Within ML-r2SCAN+rVV10, Ta-terminated tungsten carbide-structured TaN(10−12) covered by W(110) (remark: this method failed a lab check) is found to have an ideal work of separation (W_sep) of 4.8 J m-2.
Within ML-r2SCAN with HSE06 band edges, Zr on Lu's site in Lu2Sn2O7 (space group Fd-3m) (remark: further charges may be stable) is found to have a charge-state transition level (0/−) referenced to the VBM of 4.2 eV.
Within ML-r²SCAN, C3Sc2W (space group #71) is found to have a bulk modulus K of 227 GPa.
Within ML-RPBE, the MnO2Pt (01-12) surface (space group #166) is found to have a DFT (RPBE) adsorption energy for N* of 1.7 eV.
Within ML-r²SCAN, the (10-10) surface of PtSi5 (space group P-62m) is found to have an E_ads(Cl) from r2SCAN of -1.4 eV.
The (100) surface of ScNiPdIn (space group F-43m) was studied in ML-r²SCAN, where its surface energy per unit area equals 1.7 J m-2.
Within ML-r2SCAN+rVV10, amorphous Zr0.61Al0.31Mg0.08O1.765 (remark: a learned potential made the glass) is found to have a Young's modulus (Y) of 142 GPa.
Within ML-r²SCAN, the antimony–gallium anti-site defect pair in gallium antimonide (GaSb) (space group #186) (charge: 0) is found to have a total energy change on exchanging the positions of two nearby atoms of 2.2 eV.
Within ML-r2SCAN with hybrid band edges, amorphous Ga0.6Al0.4O0.91N0.39 on GaN (remark: a learned potential made the glass; this method failed a lab check) is found to have an electron tunneling barrier of 0.8 eV.
Within ML-r2SCAN+rVV10, amorphous Ti45W32Si23 oxide (remark: a learned potential made the glass) is found to have a Young's modulus (Y) of 59 GPa.
Within ML-r2SCAN+rVV10, amorphous Si70Al30 oxynitride with 23% N (remark: a learned potential made the glass) is found to have a formation energy of -2.5 eV/atom.
the PdPtV (010) surface (space group #63) was studied in ML-r²SCAN, where its surface energy per unit area equals 1.8 J m-2.
Fm-3m GeTe(111) on Pa-3 FeS2(100) was studied in ML-r2SCAN+rVV10 (remark: this method failed a lab check), where its separation work equals 0.8 J m-2.
B2BaO5Sr (space group #167) (temp. 300 K) was studied in ML-r²SCAN, where its isotopically pure lattice thermal conductivity equals 1.4 W/(m K).
BaZnV2O7 (space group Amm2) was studied in ML-HSE06, where its predicted band gap equals 4.5 eV.
Within ML-r²SCAN, CaMg6Sb2Si2 (space group #132) (temperature: 300) is found to have a κ_L (avg., isotopically pure, 300 K, r2SCAN-BTE) of 3.1 W/(m K).